Calculated results with some random noise added

Task: estimate the approximate HSE06 result for a Mg-on-Sc substitution paired with a N-on-O substitution in cubic scandium sesquioxide (Ia-3).
Answer: binding energy (energy released on pairing) for Mg_Sc⁻¹ + N_O⁺¹ -> (Mg_Sc-N_O)⁰ 0.55 eV

Q: What does approximate HSE06 give for substitutional Ge paired with substitutional N in diamond cubic elemental silicon?
A: The binding energy (energy released on pairing) for n-type limit, EF = Ec is 0.22 eV.

Task: estimate the approximate HSE06 result for a Li-on-Ga substitution paired with a Li-on-Ga substitution in wurtzite gallium mononitride (remark: the host may rearrange around Li_Ga–Li_Ga(0); the host may rearrange around Li_Ga–Li_Ga(-1)).
Answer: transition level ε(0/-1) measured from the VBM 1.02 eV

Task: estimate the approximate HSE06 result for N on O's site next to Sn on Hf's site in monoclinic HfO2 (P21/c) (remark: the host may rearrange around N_O–Sn_Hf(+5)).
Answer: transition level ε(+5/+4) measured down from the CBM 5.35 eV